Q: What does ML-r²SCAN give for Rb3Sc2Bi2IrSe6S3 [Cm, #8]?
A: The mean electron effective mass is 0.7 m_e.

Task: estimate the ML-r2SCAN+rVV10 result for a-SnO2–ZrO2–Ga2O3–In2O3 (41 mol% SnO2, 30.8 mol% ZrO2, 14.7 mol% Ga2O3, 13.5 mol% In2O3) (remark: a learned potential made the glass).
Answer: density 6.1 g/cm³

Task: estimate the ML-r2SCAN with HSE06 band edges result for Li at the Sr position (Li_Sr) in Sr(SCN)2 [C2/c, #15] (remark: further charges may be stable).
Answer: transition level above valence band (0/-1) 1.3 eV

Q: What does ML-r2SCAN+rVV10 give for RbNbOBr4 [C2, #5]?
A: The mean electron effective mass is 2.3 m_e.

Task: estimate the ML-r2SCAN+rVV10 result for Cs2ZnTe2 [C2/c].
Answer: bulk modulus 15 GPa

Q: What does ML-r²SCAN give for the interface between crystalline HfWC2 and a-ZrO2 (remark: a learned potential made the glass)?
A: The unrelaxed work of separation is 2.2 J/m².

Task: estimate the ML-GGA-PBEsol result for HfMoTc2 [Fm-3m, #225].
Answer: bulk modulus 254 GPa

Q: What does ML-r²SCAN give for the interface between crystalline Nb3Cd and a-HfSiO4 (remark: a learned potential made the glass)?
A: The unrelaxed work of separation is 1.7 J/m².

Q: What does ML-r2SCAN with HSE06 band edges give for C on N's site in CaHfN2 [P4/nmm] (remark: further charges may be stable)?
A: The transition level above valence band (+1/0) is 0.4 eV.

Task: estimate the ML-r2SCAN+U result for AlDy6CoO8 [P4/mmm, #123].
Answer: bulk modulus 151 GPa

Task: estimate the ML-r²SCAN result for MgSc5MoRh8 [P-4m2, #115].
Answer: formation energy -0.8 eV/atom

Task: estimate the ML-r²SCAN result for MnSi [P2_13, #198].
Answer: mean linear thermal expansion at 300 K 10 ppm/K

Q: What does ML-r2SCAN+rVV10 with HSE06 band edges give for a Fm-3m NbN (100)/R-3m Bi4Te3 (10-14) stack (remark: this method failed a lab check)?
A: The electron barrier is 0.0 eV.

Q: What does ML-RPBE give for the (112) face of Sb3Se [Cmcm, #63]?
A: The adsorption energy of H by RPBE is 0.3 eV.

Task: estimate the ML-r²SCAN result for the (112) face of Ba8Sc3NiRhAu2 [P-4m2, #115].
Answer: work function 2.3 eV

Task: estimate the ML-r²SCAN result for Hf3Si2/β-Ga2O3 (010).
Answer: interface energy -0.8 J/m²

Q: What does ML-r2SCAN+rVV10 with HSE06 band edges give for the SnO2-terminated BaSnO3 (001) (cubic perovskite structure)/In (101) interface?
A: The electron barrier is -0.3 eV.

Q: What does ML-r²SCAN give for Ca7MgSc12Zn3Pd6 [P21/m]?
A: The bulk modulus is 51 GPa.

Q: What does ML-HSE06 + SOC give for GaAs0.625Sb0.375/In0.75Ga0.25As0.8125Sb0.1875 on InAs(001) (remark: this method failed a lab check)?
A: The electron barrier from the first layer into the second is -0.3 eV.

Q: What does ML-r2SCAN+rVV10 give for SnSe [Pnma, #62]?
A: The mean electron effective mass is 0.23 m_e.

Q: What does ML-r2SCAN with HSE06 band edges give for P on N's site in Li2CN2 [I4/mmm] (remark: further charges may be stable)?
A: The transition level above valence band (0/-1) is 4.5 eV.

Task: estimate the ML-r2SCAN+rVV10 result for MnV6Sn3Br20 [Fm-3m, #225] (300 K).
Answer: isotopically pure lattice thermal conductivity 0.7 W/(m K)

Task: estimate the ML-r²SCAN result for an isolated Hf solute atom in bcc Ta.
Answer: heat of solution from its element 0.5 eV

Task: estimate the ML-r2SCAN+rVV10 with HSE06 band edges result for P6_3/mmc InSe (0001) on P6_322 BaAl2O4 (10-10).
Answer: valence offset (film less substrate) 1.3 eV

Q: What does ML-r²SCAN give for a-SiO2/(B,Lu)Ox/a-HfO2 (B:Lu = 50:50 in the interlayer) (remark: a learned potential made the glass; this method failed a lab check; the HfO2 is largely crystalline)?
A: The threshold shift is -0.19 V.

Q: What does an ML model of a dielectric-dependent hybrid + SOC give for β-Al0.25In0.5Ga1.25O3/β-Al1.25Ga0.75O3 on β-AlGaO3(−201) (remark: this method failed a lab check)?
A: The hole barrier from the first layer into the second is 0.8 eV.

Q: What does ML-r²SCAN give for In2SiHg2XeF12 [P-1, #2]?
A: The mean electron effective mass is 0.6 m_e.

Q: What does ML-r2SCAN+rVV10 give for a-Ga25W11Se28S36 (at.%) (remark: a learned potential made the glass)?
A: The formation energy is -0.6 eV/atom.

Task: estimate the ML-r2SCAN+rVV10 result for Al2TeMoSe3 [P4_2/mbc, #135].
Answer: predicted band gap 0.9 eV

Task: estimate the ML-HSE result for the (111) face of CuZn2AlSe4 [Cm, #8] (from the bulk band edges).
Answer: ionization energy 5.6 eV

Q: What does ML-r2SCAN on a learned potential's paths give for Sn vacancy (V_Sn) diffusion in BiInSnO6 [P-1, #2] (ion charge: 3, path: the easiest)?
A: The migration barrier is 2.5 eV.